ML estimates for materials that may not exist (not calculations)

- HfSiO4 with a TiGa metal gate: ML-r²SCAN (remark: a learned potential made the glass; this method failed a lab check) gate electrode EWF 4.17 eV
- HfO2 with a Ta3W metal gate: ML-r²SCAN (remark: a learned potential made the glass; this method failed a lab check) gate electrode EWF 3.75 eV
- SiO2 with a V3Ir metal gate: ML-r²SCAN (remark: a learned potential made the glass; this method failed a lab check) gate electrode EWF 4.11 eV
- largely disordered Tl on amorphous Al2O3: ML-r²SCAN (remark: a learned potential made the glass; this method failed a lab check) gate electrode EWF 3.75 eV
- SiO2 with a NiPd metal gate: ML-r²SCAN (remark: a learned potential made the glass; this method failed a lab check) gate electrode EWF 4.60 eV
- SiO2 with a Rh3Cu metal gate: ML-r²SCAN (remark: a learned potential made the glass; this method failed a lab check) gate electrode EWF 4.53 eV
- ZrO2 with a BaHf3 metal gate: ML-r²SCAN (remark: a learned potential made the glass; this method failed a lab check) gate electrode EWF 3.54 eV
- ZrO2 with a crystalline IrCu metal gate: ML-r²SCAN (remark: a learned potential made the glass; this method failed a lab check) gate electrode EWF 4.74 eV
- HfSiO4 with a RhTi metal gate, with 7 interfacial O atoms per nm²: ML-r²SCAN (remark: a learned potential made the glass; this method failed a lab check) gate electrode EWF 4.67 eV
- crystalline Zr3ScC4 on amorphous ZrO2 with 7 O/nm² between them: ML-r²SCAN (remark: a learned potential made the glass; this method failed a lab check) gate electrode EWF 3.98 eV
- HfO2 with a Co3Rh metal gate: ML-r²SCAN (remark: a learned potential made the glass; this method failed a lab check) gate electrode EWF 4.42 eV
- SiO2 with a crystalline MoWN2 metal gate: ML-r²SCAN (remark: a learned potential made the glass; this method failed a lab check) gate electrode EWF 4.44 eV